amorphous germanium-antimony-tellurium-sulfur (34 at.% Ge, 8 at.% Sb, 49 at.% Te and 9 at.% S) by ML-r2SCAN with HSE06's shift (remark: a learned potential made the glass; this method failed a lab check) => estimated Tauc gap 0.53 eV
amorphous Si13.6Hf12.2In9.1O65.2 by ML-r2SCAN with HSE06's shift (remark: a learned potential made the glass; this method failed a lab check) => estimated Tauc gap 4.60 eV
amorphous (La0.52Bi0.48)2O3 by ML-r2SCAN with HSE06's shift (remark: a learned potential made the glass; this method failed a lab check) => estimated Tauc gap 3.28 eV
amorphous Si23.1Ti10La5.4O36.3N25.2 by ML-r2SCAN with HSE06's shift (remark: a learned potential made the glass; this method failed a lab check) => estimated Tauc gap 3.56 eV
amorphous Si31.7B7.4O33.5N27.4 by ML-r2SCAN with HSE06's shift (remark: a learned potential made the glass; this method failed a lab check) => estimated Tauc gap 5.15 eV
amorphous Ba41Pt38Zr21 oxide by ML-r2SCAN with HSE06's shift (remark: a learned potential made the glass; this method failed a lab check) => estimated Tauc gap 3.95 eV
amorphous P5In78S17 by ML-r2SCAN with HSE06's shift (remark: a learned potential made the glass; this method failed a lab check) => estimated Tauc gap 0.54 eV
amorphous Ti-doped MgO (16 cation % Ti) by ML-r2SCAN with HSE06's shift (remark: a learned potential made the glass; this method failed a lab check) => estimated Tauc gap 4.44 eV